TiC(100) contact to single-layer WSi₂N₄
functional: ML-r2SCAN+rVV10
unrelaxed separation energy per unit area: 0.40 J m⁻²

monolayer arsenene on Tl(0001)
functional: ML-r2SCAN+rVV10
unrelaxed separation energy per unit area: 0.48 J m⁻²

Td-WTe₂ contact to single-layer ZrNCl
functional: ML-r2SCAN+rVV10
unrelaxed separation energy per unit area: 0.22 J m⁻²

monolayer SnS on IrTe2
functional: ML-r2SCAN+rVV10
unrelaxed separation energy per unit area: 0.39 J m⁻²

monolayer antimonene on Mg(0001)
functional: ML-r2SCAN+rVV10
unrelaxed separation energy per unit area: 0.48 J m⁻²

Mo(110) contact to single-layer MoS₂
functional: ML-r2SCAN+rVV10
unrelaxed separation energy per unit area: 1.93 J m⁻²

Ta(111) contact to single-layer GaTe
functional: ML-r2SCAN+rVV10
unrelaxed separation energy per unit area: 4.33 J m⁻²

Ni(111) contact to single-layer SnS₂
functional: ML-r2SCAN+rVV10
unrelaxed separation energy per unit area: 2.83 J m⁻²

ZrN(100) contact to single-layer PtTe₂
functional: ML-r2SCAN+rVV10
unrelaxed separation energy per unit area: 1.38 J m⁻²

Pt₃Sn(111) contact to single-layer PtTe₂
functional: ML-r2SCAN+rVV10
unrelaxed separation energy per unit area: 1.41 J m⁻²

graphite contact to single-layer GeS
functional: ML-r2SCAN+rVV10
unrelaxed separation energy per unit area: 0.33 J m⁻²

Ti(0001) contact to single-layer MoTe₂
functional: ML-r2SCAN+rVV10
unrelaxed separation energy per unit area: 1.61 J m⁻²